Output of a DFT surrogate for possibly hypothetical materials.

Within ML-r²SCAN+rVV10 with HSE06 band edges, cubic ZnGa2O4(100) covered by cubic ZrN(100) (remark: this method failed a lab check) is found to have an n-type Schottky barrier of 0.5 eV.

Within ML-r²SCAN+rVV10, rhombohedral CaAl (R-3m, #166) is found to have a ħω_p of 2.7 eV.

Within ML-r²SCAN+U, the (110) surface of Sc4CdO4 (P-1) is found to have a surface energy γ of 1.0 J m⁻².

tetragonal Ni5SiAs (P4/mmm, #123) was studied in ML-r2SCAN, where its predicted E_g equals 0.0 eV.

Within ML-r²SCAN on a learned potential's paths, Sc migration by the vacancy mechanism in ScGaO3 (Pnma) (charge: 3, path: the easiest) is found to have a migration energy barrier of 2.8 eV.

Within ML-r2SCAN, AlTi7Ga16 (Im-3m) is found to have a bulk modulus K of 113 GPa.

Within ML-r2SCAN, the (01-12) surface of Hf3C (R-3m) is found to have a work function φ of 3.7 eV.

The (101) surface of TiWBC (Cmcm) was studied in ML-r2SCAN, where its work function φ equals 4.3 eV.

Within ML-r²SCAN+rVV10, monoclinic TlRaVS4 (P21/m, #11) is found to have a hole effective mass of 1.3 m₀.

NiPd7In2Al2 (Pm) was studied in ML-PBEsol + SOC, where its bulk resistivity at room temperature equals 14 μΩ·cm.

Within ML-r²SCAN+rVV10, Ge-Y-Al-Ti-O glass (cation ratio Ge:Y:Al:Ti = 55:20:15:10) (remark: a learned potential made the glass) is found to have a formation energy E_f of -2.5 eV/atom.

The (102) surface of Cs2NaF4 (P1) was studied in ML-r2SCAN, where its surface energy γ equals 0.2 J m⁻².

orthorhombic Y2TiO5 (Cmcm, #63) was studied in ML-r²SCAN+U, where its ΔH_f equals -3.7 eV/atom.

Within ML-r²SCAN+rVV10 with HSE06 band edges, Ag(111) deposited on LaPO4(010) is found to have an n-type Schottky barrier of 3.6 eV.

Within ML-HSE06, N on O's site in BaLa2In2O7 (P42/mnm) (remark: further charges may be stable) is found to have an ε(0/-) − E_v of 1.6 eV.

monoclinic La2Co2P2N (C2/m, #12) was studied in ML-r2SCAN, where its predicted E_g equals 0.0 eV.

rhombohedral RbLaS2(0001) with a cubic NaCl(100) overlayer was studied in ML-r²SCAN+rVV10 with HSE06 band edges, where its VBM of NaCl relative to RbLaS2 equals -4.4 eV.

Within ML-r2SCAN, tetragonal CaMg4Co (P4/nmm, #129) is found to have a ΔH_f of 0.0 eV/atom.

Within ML-r²SCAN+rVV10, rhombohedral FrGdAt2PbO2 (R-3m, #166) is found to have a hole effective mass of 1.0 m₀.

amorphous Si9Ge57S34 was studied in ML-r²SCAN+rVV10 (remark: a learned potential made the glass), where its formation energy E_f equals -0.1 eV/atom.

Within ML-r²SCAN+rVV10 with HSE06 band edges, rhombohedral RbTmO2(10-14) covered by face-centered cubic Rh(111), lattice match 2 (remark: this method failed a lab check; 4f levels left out) is found to have an n-type Schottky barrier of 2.6 eV.

Within ML-r2SCAN, orthorhombic Ti3Nb3Si4 (Amm2, #38) is found to have a ħω_p of 2.8 eV.

orthorhombic CsMgRhF6 (Imma, #74) was studied in ML-r2SCAN, where its hole effective mass equals 6 m₀.

monoclinic La2Au2Al (C2/c, #15) was studied in ML-r2SCAN, where its ħω_p equals 2.6 eV.